Machine-learning estimates, not calculations

Si-I, tin at a substitutional site adjacent to a vanadium interstitial defect
functional: ML-estimated hybrid DFT (HSE06)
binding energy (positive if they attract) (Fermi level at mid-gap): 0.17 eV